Machine-learning estimates for known or invented materials (not calculations):

ML-HSE06 hybrid DFT run on amorphous Mg72Si28 oxynitride with 14% N (remark: a learned potential made the glass) finished: predicted gap with tail states = 4.04 eV
ML-HSE06 hybrid DFT run on amorphous Ge9As9Se55Te27 (remark: a learned potential made the glass) finished: predicted band gap excluding tail states = 1.79 eV
ML-HSE06 hybrid DFT run on Te74As26 glass (remark: a learned potential made the glass) finished: predicted band gap excluding tail states = 1.22 eV
ML-r2SCAN+D3 run on Sb59As41 glass (remark: a learned potential made the glass) finished: predicted band gap excluding tail states = 1.07 eV